Estimated by a model fitted to DFT

{"compound": "silver copper sulfide (010) on a tricalcium tungstate (001) substrate", "method": "ML-predicted r2SCAN+rVV10", "work of separation [J/m²]": 0.86}
{"compound": "Nb3B4 (001) on a TmMg (110) substrate", "method": "ML-predicted r2SCAN+rVV10", "work of separation [J/m²]": 3.39}
{"compound": "P6/mmm YbSi2(10-11) on R-3c LaCuO3(11-20)", "method": "ML-predicted r2SCAN+rVV10", "work of separation [J/m²]": 4.36}
{"compound": "silver (100) on a zirconium trialuminide (101) substrate", "method": "ML-predicted r2SCAN+rVV10", "work of separation [J/m²]": 2.39}
{"compound": "Pm-3m ZrRu(100) on F-43m TiCoSb(110)", "method": "ML-predicted r2SCAN+rVV10", "remark": "this method failed a lab check: work of separation", "work of separation [J/m²]": 3.58}
{"compound": "nickel monoboride (010) on a Sr4P2O (101) substrate", "method": "ML-predicted r2SCAN+rVV10", "remark": "this method failed a lab check: work of separation", "work of separation [J/m²]": 1.35}
{"compound": "lanthanum (111) on a Zr-terminated calcium zirconate (010) substrate", "method": "ML-predicted r2SCAN+rVV10", "remark": "this method failed a lab check: a work of adhesion's change between two substrates", "work of separation [J/m²]": 1.55}
{"compound": "Pm-3m CsPbBr3(100) on P-4m2 AlInAs2(001) [zincblende (100)]", "method": "ML-predicted r2SCAN+rVV10", "work of separation [J/m²]": 0.71}